Surrogate-model predictions

When interstitial C next to interstitial H in wurtzite ZnO (P63mc) is calculated with surrogate HSE06, the binding energy (positive if they attract) (C_i(0) + H_i(+1) → C_i–H_i(+1)) is 0.91 eV.

When a pair made of a substitutional Nb impurity at the W site and a substitutional P impurity at the S site in 2H-S2W (P63/mmc) is calculated with surrogate HSE06, the binding energy (positive if they attract) (Nb_W(-1) + P_S(0) → Nb_W–P_S(-1)) is -0.1 eV.

We ran ML-predicted HSE06 on a pair made of a substitutional B impurity at the Zn site and a substitutional W impurity at the Zn site in TeZn and found that its binding energy (positive if they attract) (between neutral defects) is 0.8 eV.

When a pair made of a substitutional Se impurity at the O site and a substitutional Si impurity at the O site in baddeleyite-type HfO2 is calculated with surrogate HSE06, the binding energy (positive if they attract) (Fermi level at the conduction band's bottom) is 0.72 eV.